# Estimates from a network trained on simulations for real and hypothetical materials (not simulated directly)

## Bi2TiO5 [C2/c]
ML-DD-r2SCANH with spin-orbit coupling results
estimated bandgap: 4.2 eV